Values estimated by a neural network for known or invented materials (not calculations)

Crystal	Space group	Case	Theory	Remark	Result
I4/mmm Rb2HgO2(110) on P42/mnm TiO2(110)	-	-	ML-r2SCAN+rVV10	this method failed a lab check	work of separation per unit area 0.71 J m⁻²
Pnma BaCeO3(010) on Fm-3m SnS(100)	-	-	ML-r2SCAN+rVV10 with HSE06 band edges	-	valence band offset of BaCeO₃ with respect to SnS -2.81 eV
Sm₂AlS	Cmcm, no. 63	-	ML-DFT-HSE06	4f levels left out	estimated bandgap energy 0.00 eV
Y3Ge4	Cmcm	Ge migration by the interstitial mechanism, path: the easiest	ML-r2SCAN on a learned potential's paths	-	migration energy 0.41 eV
Sr₀.₅Pb₀.₅Hf₀.₇₅Sn₀.₂₅O₃/YLuO₃ interface, (001) orientation, at the in-plane lattice constant of La₀.₅Bi₀.₅In₀.₅Y₀.₅O₃	-	-	an ML model of a dielectric-dependent hybrid + SOC	this method failed a lab check	conduction band offset of YLuO₃ with respect to Sr₀.₅Pb₀.₅Hf₀.₇₅Sn₀.₂₅O₃ 1.93 eV
AlP/Al0.75Ga0.25As on GaAs(001)	-	-	ML-HSE06 + SOC	this method failed a lab check	conduction band offset of Al₀.₇₅Ga₀.₂₅As with respect to AlP 0.58 eV
Hf₃GeSb₆Te₁₄	Cmc2₁, no. 36	(010)-oriented surface	ML-r2SCAN+rVV10	-	ionization energy 4.75 eV
K₂Mg₃O₄	C2/m, no. 12	-	ML-r2SCAN+U	-	ΔEf -2.35 eV per atom
Cs2SbHCl6	Cm	-	ML-r2SCAN+rVV10	-	modulus of rigidity 6.4 GPa
K₂ZrUAl₁₁S₂₀	P3m1, no. 156	-	ML-r2SCAN+U and PBEsol+U	-	electronic part of the relative permittivity (εel) 5.27
IrAsO₄	Pna2₁, no. 33	-	ML-DFT-HSE06	-	electronic part of the relative permittivity (εel) 5.03
Ba₂PdSn₂	C2/m, no. 12	-	ML-DFT-r2SCAN	-	ΔEf -0.76 eV per atom
Fe₃Ru	P6̄m2, no. 187	(0001)-oriented surface	ML-RPBE	-	RPBE-calculated hydrogen adsorption energy ΔE_H* -0.60 eV
Rb₂Pd₂Ag	R3̄m, no. 166	(101̄4)-oriented surface	ML-DFT-r2SCAN	-	E_ads(O) from r2SCAN 0.24 eV
FeTiZn₂	Fm3̄m, no. 225	(221)-oriented surface	ML-DFT-PBEsol	-	WF 4.17 eV
Y₃Hg₂Al₂Ge₄As	R3m, no. 160	(011̄5)-oriented surface	ML-DFT-r2SCAN	-	surface formation energy 0.78 J m⁻²
Cs2RuOs(CN)6	Fm-3m	-	ML-r2SCAN+rVV10	-	compression modulus 94 GPa
Mo₄Al₁₇	C2/c, no. 15	-	ML-DFT-r2SCAN	-	electron-phonon resistivity at 300 K 54 μΩ cm
hexagonal AlN(101̄0)/bcc W(110)	-	-	ML-r2SCAN+rVV10	this method failed a lab check	work of separation per unit area 3.02 J m⁻²
Ti3PO	P-3m1	-	ML-DFT-r2SCAN	-	estimated bandgap energy 0.00 eV
P63/mmc Mg(10-10) on I4mm BaSrTi2O6(110) [perovskite (100)]	-	-	ML-r2SCAN+rVV10 with HSE06 band edges	this method failed a lab check	ΦBn 0.05 eV
SbZr₇B₁₆	P6/mmm, no. 191	-	ML-DFT-r2SCAN	-	estimated bandgap energy 0.00 eV
Ti₃Pd₅/6H-SiC(0001̄) interface	-	-	ML-r2SCAN with HSE06 band edges	this method failed a lab check	ΦBn 1.20 eV
Pb7V4O8F18	P21/c	-	ML-DFT-r2SCAN	-	ΔEf -2.66 eV per atom
Cs₂UF₆	P6̄2m, no. 189	at T = 300 K	ML-r2SCAN+U	-	kL (no isotope scattering) 1.25 W m⁻¹ K⁻¹
NH₄LiBeF₄	Pna2₁, no. 33	-	ML-DFT-r2SCAN	without LO-TO splitting	highest Γ-point phonon frequency 3553 cm⁻¹
amorphous Si62Al38 oxynitride with 20% N	-	-	an ML model of a learned potential	-	specific mass 2.61 g/cm3
Rh₃Ta on a-ZrO₂, with 2 O/nm² at the interface	-	-	ML-DFT-r2SCAN	a learned potential made the glass	unrelaxed work of separation 3.07 J m⁻²
Np₂NbC₃	I4/mmm, no. 139	-	ML-DFT-r2SCAN	-	electron-phonon resistivity at 300 K 79 μΩ cm
Ir₂InSn	P6̄m2, no. 187	(112̄0)-oriented surface	ML-DFT-r2SCAN	-	WF 4.63 eV
RbF·H₂O	C2/m, no. 12	-	ML-DFT-r2SCAN	-	modulus of rigidity 8.5 GPa
Ir₃Ge₂	Cmcm, no. 63	(001)-oriented surface	ML-DFT-r2SCAN	-	E_ads(N) from r2SCAN 0.19 eV